Values estimated by a neural network for known or invented materials (not calculations).

Task: estimate the ML-r2SCAN result for intermetallic Cu3Hf2Sn3 (Cmcm).
Answer: energy of cohesion 4.45 eV per atom

Task: estimate the ML-r2SCAN result for intermetallic NiV4Zn (F-43m).
Answer: energy of cohesion 4.13 eV per atom

Task: estimate the ML-r2SCAN result for Ba2ThAs2Se (P-3m1).
Answer: energy of cohesion 4.88 eV per atom

Q: What does ML-r2SCAN give for CrGeO3(OH) (C2)?
A: The energy of cohesion is 4.89 eV per atom.

Task: estimate the ML-r²SCAN+rVV10 result for Cu2FeSnTe4 (I-42m).
Answer: energy of cohesion 3.45 eV per atom

Q: What does ML-r²SCAN+rVV10 give for the sodium thallium gadolinium iodide Na2TlGdI6 (C2)?
A: The energy of cohesion is 3.08 eV per atom.

Q: What does ML-r²SCAN+rVV10 give for the gadolinium telluride Gd2Te3 (Fd-3)?
A: The energy of cohesion is 4.79 eV per atom.

Q: What does ML-r²SCAN+rVV10 give for the potassium rubidium hydride K2Rb3H5 (C2/m)?
A: The energy of cohesion is 1.88 eV per atom.

Q: What does ML-r2SCAN give for Ti3Os2Cd2 (I4/mmm)?
A: The energy of cohesion is 5.04 eV per atom.

Task: estimate the ML-r2SCAN result for the lithium neodymium oxide LiNdO2 (C2/c).
Answer: energy of cohesion 5.82 eV per atom

Task: estimate the ML-r2SCAN result for the palladium mercury fluoride Pd3HgF7 (Cm).
Answer: energy of cohesion 3.09 eV per atom

Task: estimate the ML-r2SCAN result for the actinium aluminum bismuth fluoride AcAl2BiF12 (P1).
Answer: energy of cohesion 5.16 eV per atom

Task: estimate the ML-r2SCAN result for Al3SiC2 (I4/mmm).
Answer: energy of cohesion 5.07 eV per atom

Task: estimate the ML-r2SCAN result for the rhodium platinum phosphide RhPt5P (Pm).
Answer: energy of cohesion 5.53 eV per atom

Task: estimate the ML-r2SCAN result for Ca3N7C7O3 (P4/mmm).
Answer: energy of cohesion 5.78 eV per atom

Q: What does ML-r²SCAN+rVV10 give for the calcium zinc tungsten oxide CaZn2WO6 (P21/c)?
A: The energy of cohesion is 5.44 eV per atom.

Task: estimate the ML-r²SCAN+rVV10 result for Na4AlNH4 (P4/mmm).
Answer: energy of cohesion 2.60 eV per atom

Q: What does ML-r2SCAN give for B2GaSbO6 (I4/m)?
A: The energy of cohesion is 5.53 eV per atom.

Task: estimate the ML-r2SCAN result for Hf3Al9Si3Ni5B3 (P21/m).
Answer: energy of cohesion 5.25 eV per atom

Q: What does ML-r2SCAN give for the cesium lithium magnesium oxide CsLiMg2O3 (Pnnm)?
A: The energy of cohesion is 4.34 eV per atom.

Q: What does ML-r2SCAN give for the niobium vanadium molybdenum carbide Nb7VMoC9 (Imm2)?
A: The energy of cohesion is 7.44 eV per atom.

Task: estimate the ML-r2SCAN result for the zirconium aluminum germanide Zr4AlGe7 (I-4m2).
Answer: energy of cohesion 5.07 eV per atom

Task: estimate the ML-r²SCAN+rVV10 result for GeBN2Cl (P1).
Answer: energy of cohesion 5.23 eV per atom

Task: estimate the ML-r2SCAN result for HfPt9Ga2 (P4/mmm).
Answer: energy of cohesion 5.98 eV per atom